Machine-learning estimates, not calculations

According to surrogate r²SCAN+rVV10, a monoclinic HfTe3(001)/tetragonal Pr2O2Te(101) stack (remark: this method failed a lab check: work of separation) has a work of separation of 0.55 J/m².
According to surrogate r²SCAN+rVV10, P4/mmm NbIr(101) on I4/mcm Ta5Si3(101) has a work of separation of 4.75 J/m².
According to surrogate r²SCAN+rVV10, a tetragonal FePt(100)/fcc Pb(100) stack has a work of separation of 2.16 J/m².
According to surrogate r²SCAN+rVV10, Pm-3m LaPb3(110) on F-43m ZnSe(110) (remark: this method failed a lab check: work of separation) has a work of separation of 0.74 J/m².
At the surrogate r²SCAN+rVV10 level, a Li(110) coating on TiO2(001) (brookite type) (remark: this method failed a lab check: a work of adhesion's change between two substrates) shows a work of separation of 2.14 J/m².
At the surrogate r²SCAN+rVV10 level, a cubic LaS(100)/hexagonal Ti(10-11) stack shows a work of separation of 1.91 J/m².
According to surrogate r²SCAN+rVV10, an orthorhombic CaZrO3(001)/perovskite PrScO3(100) stack has a work of separation of 2.76 J/m².
According to surrogate r²SCAN+rVV10, a cubic SrHg(111)/fluorite-type NiSi2(111) stack has a work of separation of 1.65 J/m².
At the surrogate r²SCAN+rVV10 level, Au(001) on TaSi2(10−11) (C40 structure) (remark: this method has passed no lab check, and failed one on pairs that react) shows a work of separation of 2.86 J/m².
At the surrogate r²SCAN+rVV10 level, a monoclinic ZnV2O6(001)/trigonal SnS2(0001) stack shows a work of separation of 0.25 J/m².
According to surrogate r²SCAN+rVV10, a hexagonal TaB2(10-11)/hexagonal ScB2(10-11) stack has a work of separation of 5.63 J/m².
At the surrogate r²SCAN+rVV10 level, an orthorhombic KAuO2(010)/1:2 ordered perovskite Ba3MgNb2O9(10-12) stack shows a work of separation of 0.36 J/m².
According to surrogate r²SCAN+rVV10, a fcc Ag(111)/cubic FeCo(110) stack has a work of separation of 2.85 J/m².
According to surrogate r²SCAN+rVV10, P63/mcm Ta5N6(0001) on Pm-3m VRh3(111) has a work of separation of 3.18 J/m².
At the surrogate r²SCAN+rVV10 level, a cubic BaSnO3(110)/rhombohedral CsGeI3(11-20) stack shows a work of separation of 0.42 J/m².
According to surrogate r²SCAN+rVV10, a D03 Fe3Si(111)/orthorhombic AuSn4(001) stack has a work of separation of 2.74 J/m².
According to surrogate r²SCAN+rVV10, an orthorhombic SrRuO3(010)/spinel MgIn2S4(100) stack (remark: this method failed a lab check: work of separation) has a work of separation of 1.2 J/m².
According to surrogate r²SCAN+rVV10, Pmc21 ScAlN2(010) [wurtzite (10-10)] on P41212 SiO2(101) has a work of separation of 2.94 J/m².
At the surrogate r²SCAN+rVV10 level, an orthorhombic Y3Ge5(001)/bcc Li(100) stack shows a work of separation of 1.82 J/m².
At the surrogate r²SCAN+rVV10 level, a hexagonal WC(10-10)/orthorhombic Ba2ZnBi2(010) stack (remark: this method failed a lab check: work of separation) shows a work of separation of 1.26 J/m².
At the surrogate r²SCAN+rVV10 level, I-4 ZnIn2Se4(100) on Fm-3m KH(100) shows a work of separation of 0.21 J/m².
According to surrogate r²SCAN+rVV10, Re(0001) on Si2N2O(010) (sinoite structure) (remark: this method failed its lab check) has a work of separation of 2.57 J/m².
According to surrogate r²SCAN+rVV10, a tetragonal Nb5Si3(101)/L10 NbIr(101) stack has a work of separation of 4.55 J/m².
According to surrogate r²SCAN+rVV10, a cubic ZrC(100)/hexagonal SrPd5(10-10) stack has a work of separation of 3.06 J/m².
According to surrogate r²SCAN+rVV10, a cubic Sc3InN(100)/CsCl-type TbZn(100) stack has a work of separation of 2.38 J/m².
According to surrogate r²SCAN+rVV10, a β′-TaRu(111)/B2 ErMg(100) stack has a work of separation of 3.97 J/m².
At the surrogate r²SCAN+rVV10 level, a L12 HfIr3(111)/fcc Cu(110) stack shows a work of separation of 3.94 J/m².
According to surrogate r²SCAN+rVV10, an anti-ThCr2Si2-type Gd2BiO2(001)/hexagonal Ta4AlC3(0001) stack has a work of separation of 3.14 J/m².
At the surrogate r²SCAN+rVV10 level, a Ce(001) coating on spinel-structured MgAl2O4(001) (remark: this method failed a lab check: a work of adhesion's change between two substrates) shows a work of separation of 1.03 J/m².
At the surrogate r²SCAN+rVV10 level, a tetragonal AgLaOS(001)/tetragonal ZnGa2Se4(001) stack shows a work of separation of 2.03 J/m².
According to surrogate r²SCAN+rVV10, a Ta(110) coating on scheelite-structured CaMoO4(001) (remark: this method failed a lab check: a work of adhesion's change between two substrates) has a work of separation of 2.26 J/m².
According to surrogate r²SCAN+rVV10, a cubic RhSi(110)/hexagonal Ti2AlC(0001) stack has a work of separation of 4.23 J/m².